ML-HSE06 gives tetragonal Fr2ZnF4 (space group I4/mmm) a predicted band gap of 6.31 eV.
ML-PBE0 predicts that trigonal Ba4Zr2HgO9 (space group P3_121) has a predicted band gap of 4.72 eV.
ML-HSE06 gives SrSn2S3 (space group Immm) a predicted band gap of 1.01 eV.
ML-HSE06 predicts that triclinic CsRuTl2F8 (space group P-1) has a predicted band gap of 2.12 eV.
ML-HSE06 gives orthorhombic Hf3Mn4TlCl21 (space group Pnma) a predicted band gap of 4.41 eV.
ML-HSE06 gives triclinic C14H18BrNO3S (space group P-1) a predicted band gap of 4.76 eV.
ML-HSE06 gives Mg3Sc2Hf3O3N5 (space group P-3m1) a predicted band gap of 0.00 eV.
ML-evGW0 gives tetragonal Ca4As2O (space group I-42d) a predicted band gap of 2.82 eV.
ML-HSE06 predicts that Mg3Al2S6 (space group R3) has a predicted band gap of 3.99 eV.
ML-HSE06 predicts that CsK2RbHgAs2 (space group C222) has a predicted band gap of 1.30 eV.
ML-HSE06 predicts that tetragonal Ni6RuTa (space group P4/mmm) has a predicted band gap of 0.00 eV.
ML-DD-r2SCANH with spin-orbit coupling gives Ge4Re3Te3 (space group Im-3m) a predicted band gap of 0.72 eV.
ML-HSE06+D3 predicts that cubic Cd4Se9 (space group I-43m) has a predicted band gap of 1.88 eV.
ML-HSE06 predicts that tetragonal FrK2Ga9 (space group I-4m2) has a predicted band gap of 0.46 eV.
ML-DD-RSH-CAM with spin-orbit coupling predicts that tetragonal LaSF (space group P4/nmm) has a predicted band gap of 2.91 eV.
ML-HSE06 predicts that orthorhombic AlBr3F4 (space group Pmc2_1) has a predicted band gap of 2.45 eV.